# Values estimated by a neural network for materials that may not exist (not first-principles results)

formula	space group	functional	E_f [eV/atom]
orthorhombic UTiSe5	Pmm2, orthorhombic	ML-r2SCAN+rVV10	-1.19
SrCaScNi3Sn4	Pmmm	ML-r²SCAN	-0.53